Estimates, from a fitted model

Columns: ML-estimated bulk modulus K [GPa]; ML-estimated thermal conductivity κ [W/(m K)]; ML-estimated formation enthalpy [eV per atom]; ML-estimated highest optical phonon frequency [cm⁻¹]; ML-estimated temperature of fusion [K]
GdO4N is 82, 3.29, -1.82, 1300, 1217
Sn3P4 is 47.1, 5.1, -0.15, 340, 885
Co0.96Mn0.06Ta3S6 is 94, 3.51, -1.13, 420, 1635
Er2Ge4N6C is 120, 4.78, -0.67, 1100, 1550
Al0.89BC is 177, 27.9, -0.19, 1200, 2082
CaNdMg2O6 is 130, 2.99, -2.99, 720, 1866
FeMgSiO4 is 143, 3.35, -2.72, 960, 1686
YbCaSi4N7 is 181, 10.1, -1.53, 1100, 2396